Estimated by a model fitted to DFT

Formula	Theory	Remark	Work of separation [J/m²]
Na(110) on LaScO3(001) (orthorhombic perovskite structure)	estimated r2SCAN+rVV10	this method failed a lab check: a work of adhesion's change between two substrates	0.62
Pt(001) on TaB(111) (CrB structure)	estimated r2SCAN+rVV10	this method has passed no lab check, and failed one on pairs that react	5.57
I4/m Zr₅Te₄(110) covered by Fd3̄m LaRu₂(100)	estimated r2SCAN+rVV10	-	1.88
Pm3̄n Cr₃Si(110) covered by Pnma TiB(001)	estimated r2SCAN+rVV10	-	5.15
P4₂/mnm TiO₂(110) covered by Cmcm Zr₃AlN(001)	estimated r2SCAN+rVV10	this method failed a lab check: work of separation	2.52
Immm Rb₂PtS₂(011) covered by R3̄m TlBiS₂(0001)	estimated r2SCAN+rVV10	-	0.32
Fm3̄m RbH(110) covered by Fddd Ag₂SeO₄(011)	estimated r2SCAN+rVV10	-	1.5
Pnma Nb₂C(100) covered by P4/mmm NbRu(111)	estimated r2SCAN+rVV10	-	4.77
Os(0001) on YVO4(100) (zircon structure)	estimated r2SCAN+rVV10	this method failed a lab check: a work of adhesion's change between two substrates	1.11
Fm3̄m Al(111) covered by P6₃/mcm Zr₅Al₃C(0001)	estimated r2SCAN+rVV10	-	2.76
P42/mnm CoF2(100) on P42/mnm MnF2(110)	estimated r2SCAN+rVV10	-	0.83
Fm3̄m CdF₂(111) covered by P6₃/mmc Zr₃Al₃C₅(0001)	estimated r2SCAN+rVV10	this method failed a lab check: work of separation	2.79